Estimated by a model fitted to DFT

Formula & Method & Remark & Work of separation W_sep [J/m2] \\
\hline
titanium disilicide (010) (Cmcm)/potassium trisulfide (010) (Cmc21) junction & surrogate r2SCAN+rVV10 & this method failed a lab check: work of separation & 2.14 \\